Machine-learning estimates, not calculations

| Compound | Space group | System | Method | Remark | Result |
|---|---|---|---|---|---|
| c-In2O3 | - | missing In atom beside a V_In vacancy | ML-estimated HSE06 | shallow levels aren't counted | thermodynamic +1/0 level above the valence band 0.95 eV |
| alpha-Al2O3 | R-3c | Ta on Al's site next to Ti on Al's site | estimated HSE06 | shallow levels aren't counted | -1/-2 level, VBM-referenced 7.59 eV |
| hexagonal GaN | - | Ti on Ga's site next to interstitial Co | surrogate HSE06 | shallow levels aren't counted | thermodynamic charge transition level (+2/+1) from the valence band 2.09 eV |
| silicon | - | Ag_Si-N_i pair | ML-estimated HSE06 | shallow levels aren't counted | (0/-1) level measured from the valence band maximum 0.78 eV |